A fitted model's guesses for known or invented materials.

Calculations on Ca2Au4In3Sn (P-4m2, no. 115) with ML-r2SCAN yield an interband ε2 (2 eV) of 13.3.
Calculations on Ag2ZnB (P4/mmm, no. 123) with ML-r2SCAN yield an interband ε2 (2 eV) of 14.4.
Calculations on SrRh2Ge2 (I4/mmm) with ML-r2SCAN yield an interband ε2 (2 eV) of 14.6.
Calculations on YZr2Ti2InPd14 (P2/m, no. 10) with ML-r2SCAN yield an interband ε2 (2 eV) of 29.7.
With ML-r2SCAN, we obtain for La2SnN (P-3, no. 147) an interband ε2 (2 eV) of 12.2.
With ML-r2SCAN, we obtain for ThZn2 (P6/mmm, no. 191) an interband ε2 (2 eV) of 27.4.
Calculations on Sr2LaMg9 (R-3m, no. 166) with ML-r2SCAN yield an interband ε2 (2 eV) of 12.1.
Calculations on LaYPt2Si2 (P-3m1, no. 164) with ML-r2SCAN yield an interband ε2 (2 eV) of 8.7.
With ML-r2SCAN, we obtain for AuCuGe (Cm, no. 8) an interband ε2 (2 eV) of 20.6.
With ML-r2SCAN, we obtain for Y3N2 (R-3c) an interband ε2 (2 eV) of 5.49.
Calculations on Y2Sc2AgBiTe2 (P4/nmm, no. 129) with ML-r2SCAN+rVV10 yield an interband ε2 (2 eV) of 8.4.
With ML-r2SCAN, we obtain for SiAu3Sb3 (Pmmn, no. 59) an interband ε2 (2 eV) of 25.0.
Calculations on ordered Ba0.125Sr0.375Ca2.5Mg (P-3, no. 147) with ML-r2SCAN yield an interband ε2 (2 eV) of 4.61.
Calculations on La3Ni2PtAl3 (P-3m1, no. 164) with ML-r2SCAN yield an interband ε2 (2 eV) of 22.2.
With ML-r2SCAN, we obtain for SrGaSn2 (R-3m, no. 166) an interband ε2 (2 eV) of 25.2.
With ML-r2SCAN, we obtain for TiIrAs (Pnma) an interband ε2 (2 eV) of 25.1.